According to ML-r2SCAN, NbZnIn$_{2}$Fe$_{2}$Pt$_{17}$ (space group P6$_{3}$/mmc) has a shear modulus of 78 GPa.
According to ML-r²SCAN+U+rVV10 and HSE06, TlMgI3 (space group P-3m1) has a static dielectric constant of 12.
At the ML-r²SCAN+rVV10 level, AlGaAs$_{2}$(112) [zincblende (110)] covered by hexagonal GaN(11-20) (remark: this method failed a lab check) shows a work of separation of 1.2 J/m².
At the ML model of a dielectric-dependent hybrid with spin–orbit coupling level, the Sr$_{0.5}$Pb$_{0.5}$SnO$_{3}$/SrHfO$_{3}$ heterojunction on a (001) BaTiO$_{3}$ substrate (remark: this method failed a lab check) shows a hole barrier from the first layer into the second of 1.0 eV.